Estimates, from a fitted model

For each compound: ML-estimated band-gap energy [eV]; ML-estimated compression modulus [GPa]; ML-estimated Debye temperature [K]; ML-estimated T_m [K]; ML-estimated volume per atom V₀ [Å³]
Hf0.94Zr0.06TeO 1.1 49.0 221 1842 20.6
Zn0.92Co0.08Re2O8 3.5 32.2 245 1027 16.10
MgF0.6Cl1.4 8.0 37.6 363 1019 18.58
Bi2Te1.8384S0.8806Se0.25I0.01 0.32 38.8 166 900 31.1
Mg2V1.5P0.5O7 3.3 96 569 1436 11.83
La5C2ClO11 5.2 98 364 1947 15.14
Ga1.8Cu1.19Se1.81 1.6 51 237 1138 21.0
FeIrO6Te 1.4 190 432 1344 11.15
Mg2Ba3Ir3BrO12 0.55 100 308 1558 14.80
TlSr2(OH)7 3.8 48.3 322 841 10.52
La0.57Y0.43H3 2.2 71 428 1300 10.55
Li0.5GeBa1.75S3.9O0.1 3.2 40.0 240 1413 25.5
SnSiAl2S5.76Se0.24 2.7 29.2 268 1114 22.9
EuBe2As2 1.0 65 353 1803 18.59
CsTl0.84Cl2.9Br0.1 2.4 15.8 131 681 33.1
RbAsS2 2.4 14.4 165 698 29.3
Eu4B2O7 2.2 93 356 1751 14.00
La4Cs2TiO9 4.1 77 320 1911 17.92
PrTlAg2S3 1.7 45.5 190 1128 23.4
CrOSbSe2 0.73 48.9 235 1096 19.19
Zn2Sb2S5 2.0 31.9 233 940 22.8
K3BSb2O8 3.5 55 334 1314 14.78
BiI2.95Br0.05 1.8 11.8 107 662 42.4
ordered Rb0.5K0.5TbSe2 2.9 39.2 224 1656 29.8